Crystal & Symmetry & Theory & Result \\
\hline
tetragonal Pt7AlSn2 & I4/mmm, #139 & ML-DFT (r2SCAN) & plasma frequency 4.3 eV \\
orthorhombic GeIr2O6 & Pnnm, #58 & ML-DFT (r2SCAN) & plasma frequency 1.3 eV \\
Pt12CuIn3 & P4/mmm & ML-DFT (r2SCAN) & plasma frequency 4.4 eV \\
Al4VCr2Ga2B18 & Pmm2 & ML-DFT (r2SCAN) & plasma frequency 2.8 eV \\
monoclinic Ca2Rh2Al & C2/c, #15 & ML-DFT (r2SCAN) & plasma frequency 3.1 eV \\
Y2Mg4Fe3Rh2 & P-6m2 & ML-r2SCAN, from the Fermi surface & mean plasma frequency 2.6 eV \\
orthorhombic Ti5Ge2Sb2 & Cmce, #64 & ML-DFT (r2SCAN) & plasma frequency 1.7 eV \\
monoclinic Zr3Ag5F18 & C2/m, #12 & ML-DFT (r2SCAN) & plasma frequency 0.4 eV \\
tetragonal Ti4FeCu & P4/mmm, #123 & ML-DFT (r2SCAN) & plasma frequency 3.5 eV \\
monoclinic La4Pr4IrPd2 & C2/m, #12 & ML-DFT (r2SCAN) & plasma frequency 2.3 eV \\
monoclinic Mg4TaN4 & C2, #5 & ML-DFT (r2SCAN) & plasma frequency 1.7 eV \\
triclinic Mg3Al2CrGa4Fe2Re2 & P1, #1 & ML-DFT (r2SCAN) & plasma frequency 1.8 eV \\
rhombohedral FePd12Ge3 & R-3, #148 & ML-DFT (r2SCAN) & plasma frequency 2.9 eV \\
hexagonal Li2Rh & P63/mmc, #194 & ML-DFT (r2SCAN) & plasma frequency 5.8 eV \\
tetragonal La8NdY3Sn12Te16 & P-4m2, #115 & ML-DFT (r2SCAN) & plasma frequency 3.8 eV \\
monoclinic Y2Al4Zn7InAg3 & Pm, #6 & ML-DFT (r2SCAN) & plasma frequency 4.1 eV \\
tetragonal Sc2Pd9Rh & P4/mnc, #128 & ML-DFT (r2SCAN) & plasma frequency 3.6 eV \\
tetragonal V3Cr2Cu3Pd3S14 & P-4m2, #115 & ML-DFT (r2SCAN) & plasma frequency 1.1 eV \\
hexagonal Nb3PC2 & P63/mmc, #194 & ML-DFT (r2SCAN) & plasma frequency 4.7 eV \\
orthorhombic Zr18Cu3Ru6Pt2Au15 & Immm, #71 & ML-DFT (r2SCAN) & plasma frequency 2.5 eV \\
tetragonal Mg5Ir & P4/mmm, #123 & ML-DFT (r2SCAN) & plasma frequency 5.5 eV \\
rhombohedral CaSc3AlNi4Ag & R-3m, #166 & ML-DFT (r2SCAN) & plasma frequency 3.4 eV \\
cubic Ir7Mg & Fm-3m, #225 & ML-DFT (r2SCAN) & plasma frequency 7.9 eV \\
triclinic Ti2Mn3SbP2 & P-1, #2 & ML-DFT (r2SCAN) & plasma frequency 1.8 eV \\